Machine-learning estimates, not calculations

{"formula": "rhombohedral LaAlO3", "case": "Nb_Al-H_i complex", "xc": "estimated HSE06", "remark": "shallow levels aren't counted", "transition level above valence band (+1/0) [eV]": 4.02}
{"formula": "polar orthorhombic HfO2", "sg": "Pca21", "case": "single N atom replacing O and an extra Ni atom between lattice sites side by side", "xc": "surrogate HSE06", "remark": "shallow levels aren't counted", "transition level above valence band (0/-1) [eV]": 3.55}
{"formula": "β-Ga2O3", "case": "S_O-Ni_i complex", "xc": "ML-estimated HSE06", "remark": "shallow levels aren't counted", "ε(+2/+1) referenced to the valence band edge [eV]": 2.53}
{"formula": "zinc-blende GaAs", "case": "C occupying one Ga site adjacent to Ga at an interstitial site", "xc": "ML-HSE06", "remark": "shallow levels aren't counted", "+2/0 level, VBM-referenced [eV]": 0.71}
{"formula": "monoclinic ZrO2", "case": "vacancy of O next to interstitial Li", "xc": "ML-HSE06", "remark": "shallow levels aren't counted", "transition level above valence band (+1/0) [eV]": 4.57}
{"formula": "cubic Y2O3", "sg": "Ia-3", "case": "Ti on Y's site next to interstitial Cl", "xc": "ML-HSE06", "remark": "shallow levels aren't counted", "E(+1/0) − E_VBM [eV]": 2.38}
{"formula": "2H-WSe2", "sg": "P63/mmc", "case": "interstitial H beside Fe at a W site", "xc": "ML-estimated HSE06", "remark": "shallow levels aren't counted", "+1/-1 thermodynamic level (from VBM) [eV]": 0.57}
{"formula": "wurtzite GaN", "sg": "P63mc", "case": "P at a site normally held by Ga next to Fe on the Ga sublattice", "xc": "ML-HSE06", "remark": "shallow levels aren't counted", "ε(+2/+1) − E_V [eV]": 1.64}
{"formula": "diamond-cubic Ge", "case": "Mn atom at an interstitial site beside substitutional B on the Ge sublattice", "xc": "ML-estimated HSE06", "remark": "shallow levels aren't counted", "transition level above valence band (+1/0) [eV]": 0.47}
{"formula": "wurtzite BeO", "case": "Cl on O's site next to Ta on Be's site", "xc": "surrogate HSE06", "remark": "shallow levels aren't counted", "energy of the -2/-3 transition above the valence band top [eV]": 9.25}
{"formula": "CuAu-I ordered InGaAs2", "case": "nearest-neighbor pair of a Na_i interstitial and the As vacancy, an ordered alloy", "xc": "surrogate HSE06", "remark": "shallow levels aren't counted", "thermodynamic charge transition level (+2/0) from the valence band [eV]": 0.46}
{"formula": "diamond", "case": "extra, interstitial O atom beside Al at a C site", "xc": "estimated HSE06", "remark": "shallow levels aren't counted", "E(-1/-3) − E_VBM [eV]": 4.68}
{"formula": "silicon", "case": "In at a site normally held by Si and the Co-on-Si substitution side by side", "xc": "ML-estimated HSE06", "remark": "shallow levels aren't counted", "location of ε(0/-1) above the valence band edge [eV]": 0.82}
{"formula": "α-Al2O3", "sg": "R-3c", "case": "complex of Na in place of one Al atom and a V_Al vacancy", "xc": "surrogate HSE06", "remark": "shallow levels aren't counted", "transition level above valence band (-1/-2) [eV]": 1.94}
{"formula": "wurtzite AlN", "sg": "P63mc", "case": "Ti_Al-Be_i pair", "xc": "ML-predicted HSE06", "remark": "shallow levels aren't counted", "thermodynamic charge transition level (0/-1) from the valence band [eV]": 4.93}
{"formula": "zinc-blende InP", "case": "Mo on In's site next to Y on In's site", "xc": "ML-predicted HSE06", "remark": "shallow levels aren't counted", "transition level above valence band (+3/+2) [eV]": 0.17}
{"formula": "InGaZnO4", "sg": "P2/m", "case": "I_O substitution paired with Mg at a Zn site, an ordered alloy", "xc": "ML-estimated HSE06", "remark": "shallow levels aren't counted", "+2/+1 charge-state transition energy above the VBM [eV]": 0.36}
{"formula": "HfZrO4", "sg": "Pc", "case": "K_Hf-Na_i complex, an ordered alloy", "xc": "ML-estimated HSE06", "remark": "shallow levels aren't counted", "energy of the +2/+1 transition above the valence band top [eV]": 0.86}
{"formula": "α-quartz GeO2", "sg": "P3121", "case": "Zn replacing a Ge atom next to a C_i interstitial", "xc": "ML-estimated HSE06", "remark": "shallow levels aren't counted", "transition level above valence band (+1/0) [eV]": 1.71}
{"formula": "c-In2O3", "case": "interstitial Co atom and Fe substituting for In side by side", "xc": "ML-predicted HSE06", "remark": "shallow levels aren't counted", "ε(+3/+2) referenced to the valence band edge [eV]": 0.6}
{"formula": "zircon, ZrSiO4", "case": "complex of substitutional Na on the Si sublattice and an extra, interstitial H atom", "xc": "estimated HSE06", "remark": "shallow levels aren't counted", "-1/-2 thermodynamic level (from VBM) [eV]": 2.16}
{"formula": "cubic Sc2O3", "sg": "Ia-3", "case": "Nb on Sc's site next to Sb on Sc's site", "xc": "ML-predicted HSE06", "remark": "shallow levels aren't counted", "(-2/-3) level measured from the valence band maximum [eV]": 5.7}
{"formula": "rutile (TiO2)", "case": "first-neighbour pair formed by P at a site normally held by O and the Ga_Ti substitutional defect", "xc": "surrogate HSE06", "remark": "shallow levels aren't counted", "transition level above valence band (+4/-2) [eV]": 2.19}
{"formula": "4H-SiC", "case": "complex of Bi in place of one C atom and Ti substituting for Si", "xc": "surrogate HSE06", "remark": "shallow levels aren't counted", "+2/+1 level, VBM-referenced [eV]": 0.32}
{"formula": "α-quartz SiO2", "case": "N occupying one O site immediately neighbouring O at an interstitial site", "xc": "estimated HSE06", "remark": "shallow levels aren't counted", "+1/0 level, VBM-referenced [eV]": 1.83}
{"formula": "bulk 2H-WS2", "case": "Mo on W's site next to interstitial S", "xc": "ML-estimated HSE06", "remark": "shallow levels aren't counted", "transition level above valence band (0/-1) [eV]": 1.34}
{"formula": "α-SnO", "case": "substitutional C on the O sublattice next to Ga substituting for Sn", "xc": "estimated HSE06", "remark": "shallow levels aren't counted", "transition level above valence band (+3/-1) [eV]": 0.6}
{"formula": "HfSiO4", "sg": "I41/amd", "case": "Nb at a Si site next to a Ti_Hf substitution", "xc": "ML-estimated HSE06", "remark": "shallow levels aren't counted", "transition level above valence band (0/-1) [eV]": 4.89}
{"formula": "orthorhombic Si2N2O", "case": "complex of a single N vacancy and N substituting for O at nearest-neighbour separation", "xc": "ML-estimated HSE06", "remark": "shallow levels aren't counted", "0/-1 ionization level above the VBM [eV]": 3.96}
{"formula": "hexagonal La2O3", "case": "Li_La-Sb_La complex", "xc": "estimated HSE06", "remark": "shallow levels aren't counted", "transition level above valence band (+2/0) [eV]": 1.14}
{"formula": "cubic BAs", "sg": "F-43m", "case": "C on As's site next to F on As's site", "xc": "ML-predicted HSE06", "remark": "shallow levels aren't counted", "position of the +1/0 level above the VBM [eV]": 0.78}
{"formula": "zinc-blende SiGe", "case": "nearest-neighbour pair of the Fe_Ge substitutional defect and an extra N atom between lattice sites, an ordered alloy", "xc": "ML-HSE06", "remark": "shallow levels aren't counted", "transition level above valence band (0/-1) [eV]": 0.62}